# Properties predicted by machine learning for known or invented materials

Crystal & Space group & Method & Remark & Result \\
\hline
amorphous Si58Al42 oxynitride with 32% N & - & ML-r2SCAN & a learned potential made the glass & predicted E$_g$ (with band tails) 3.61 eV \\
Bi (0001) bonded to rock salt-type NaF (110) & - & ML-r2SCAN+rVV10 with HSE06 band edges & - & Schottky barrier Φ$_n$ 4.17 eV \\
Li2YCrO4 & P21/c & ML-HSE06 & - & predicted band gap 4.76 eV \\
CuMn$_2$Cr$_2$PS$_8$(110) slab & Imm2 & ML-r2SCAN & - & surface energy per unit area 0.54 J/m² \\
ThOCl & R$\bar{3}$m & ML-r2SCAN+rVV10 & - & predicted band gap 0.34 eV \\
Ga$_{0.5625}$In$_{0.4375}$As/Ga$_{0.5625}$In$_{0.4375}$P heterojunction, pseudomorphic on InP(001) & - & ML-HSE06 + SOC & this method failed a lab check & valence band offset (In$_{0.4375}$Ga$_{0.5625}$As relative to In$_{0.4375}$Ga$_{0.5625}$P) 0.24 eV \\
Ca3InAs3 & Cmce & ML-r2SCAN+rVV10 & - & m$_e$* 0.47 m0 \\
amorphous Si63B30Mo7 oxynitride with 67% N & - & ML-r2SCAN with HSE06's shift & a learned potential made the glass; this method failed a lab check & predicted optical gap E$_{opt}$ from Tauc extrapolation 3.74 eV \\